At the ML-r²SCAN level, tetragonal Nb₄AgZn₅ [P4/mmm] shows an ε_2^inter(5 eV) of 8.3.
At the ML-r²SCAN level, tetragonal CaMg₆Al₄Au₂ [I4mm] shows an ε_2^inter(5 eV) of 2.7.
According to ML-r²SCAN, monoclinic MoRh₂Pt₄ [C2/m] has an ε_2^inter(5 eV) of 5.4.
According to ML-r²SCAN, cubic Sc₄Pd₃In [Im-3m] has an ε_2^inter(5 eV) of 12.
According to ML-r²SCAN, orthorhombic Na₄B₅C₅ [Pmm2] has an ε_2^inter(5 eV) of 2.8.
According to ML-r²SCAN, orthorhombic Mg₃₂C₁₅As [Pbcn] has an ε_2^inter(5 eV) of 6.6.
According to ML-r²SCAN, orthorhombic YPd [Cmcm] has an ε_2^inter(5 eV) of 6.9.
According to ML-r2SCAN+rVV10, orthorhombic TaS₃ [Pmmn] has an ε_2^inter(5 eV) of 10.
According to ML-r²SCAN, triclinic Fe₃CrN₃ [P1] has an ε_2^inter(5 eV) of 7.3.
According to ML-r2SCAN+rVV10, monoclinic Y₆Ge₂Te₃S [C2/m] has an ε_2^inter(5 eV) of 9.
At the ML-r²SCAN level, orthorhombic La₁₆Zn₈CuAg₆ [Cmmm] shows an ε_2^inter(5 eV) of 5.7.
According to ML-r²SCAN, BaSr2In2Al3 [P63/mmc] has an ε_2^inter(5 eV) of 4.3.
According to ML-r²SCAN, monoclinic Mg₂Pd₄Ga₃ [C2/m] has an ε_2^inter(5 eV) of 6.5.
According to ML-r²SCAN, Pa5MgC6 [C2/m] has an ε_2^inter(5 eV) of 11.
According to ML-r²SCAN, monoclinic CaEu₂Mn₂NiAs₄ [Cm] has an ε_2^inter(5 eV) of 8.0.
According to ML-r²SCAN, cubic ScRhAuAl [F-43m] has an ε_2^inter(5 eV) of 10.